Read every value below as a machine-learned estimate of what the stated method would give, not as a calculation or measurement. Some random noise has been added.

ML-predicted HSE06 | substitutional P neighboring substitutional vanadium in diamond (C) | association energy for neutral defects (energy cost of separating the pair) | 1.3 eV
Q: What is the ML-predicted HSE06 binding energy (positive if they attract) (between neutral defects) for Cd on Ge's site next to Ru on Ge's site in diamond-cubic Ge (Fd-3m)? A: 0.1 eV.
For a system consisting of Sb on Ti's site next to Sr on Ti's site in anatase TiO2 (I41/amd), the ML-predicted HSE06 pair binding energy (neutral pair from neutral constituents, positive = bound) is about 3.7 eV.
Next is substitutional Zn at the Gd$_{5}$Si$_{3}$/Ge(111) interface (remark: an idealized interface), where ML-predicted r2SCAN puts the best-site segregation energy at -1.0 eV.
